Compound, Space group, System, Functional, Remark, Result
"Ta₂Co/Si (001) stack, with segregated P", -, -, ML-r2SCAN with HSE06 band edges, this method failed a lab check, electron barrier 0.47 eV
Cl12 In1 P1 Tl4, P4/mmm, -, ML-HSE, -, estimated band gap 2.55 eV
"amorphous Ge–Ti–Zr–O (15 at.% Ge, 11.7 at.% Ti, 6.7 at.% Zr and 66.7 at.% O)", -, -, ML-r2SCAN+rVV10, a learned potential made the glass, density 4.25 g/cm³
Dy2Mo2W2O15, P-1, (101) surface, ML-r²SCAN, 4f levels left out, ionization energy 7.89 eV